# Approximate values from a learned model for known or invented materials (not first-principles results)

* amorphous Si0.81Sr0.19O1.601N0.139: ML-DFT-r2SCAN (remark: a learned potential made the glass) predicted gap with tail states 3.80 eV
* amorphous Al51Si43Ta6 oxide: ML-DFT-HSE06 (remark: a learned potential made the glass) predicted gap with tail states 5.43 eV
* amorphous (Al2O3)0.514(Sc2O3)0.171(La2O3)0.117(SiO2)0.198: ML-DFT-HSE06 (remark: a learned potential made the glass) predicted gap with tail states 5.45 eV
* amorphous (MgO)0.542(SiO2)0.417(Sc2O3)0.042: ML-DFT-r2SCAN (remark: a learned potential made the glass) predicted gap with tail states 4.28 eV
* amorphous Ge32Si12In6Se50: ML-r²SCAN+D3 (remark: a learned potential made the glass) predicted gap without tail states 1.55 eV
* amorphous Ga6Ge44Se41S9: ML-r²SCAN+D3 (remark: a learned potential made the glass) predicted gap without tail states 1.51 eV
* amorphous Sb81Sc19 oxynitride with 18% N: ML-DFT-r2SCAN (remark: a learned potential made the glass) predicted gap with tail states 2.29 eV
* amorphous Sb11Si39Ga50: ML-r²SCAN+D3 (remark: a learned potential made the glass) predicted gap without tail states 1.58 eV
* amorphous As26Ge14Si14Se32S14: ML-r²SCAN+D3 (remark: a learned potential made the glass) predicted gap without tail states 1.73 eV
* amorphous (SiO2)0.71(Al2O3)0.148(Y2O3)0.142: ML-DFT-HSE06 (remark: a learned potential made the glass) predicted gap with tail states 5.78 eV
* amorphous (La2O3)0.264(MgO)0.45(Al2O3)0.202(Ta2O5)0.085: ML-DFT-HSE06 (remark: a learned potential made the glass) predicted gap with tail states 5.12 eV
* amorphous Si0.51Al0.49O0.896N0.573: ML-DFT-HSE06 (remark: a learned potential made the glass) predicted gap with tail states 4.35 eV